{"compound": "tetragonal YPd₂Zn₄", "space_group": "I4/mmm, #139", "method": "ML-r²SCAN", "estimated bandgap [eV]": 0.00}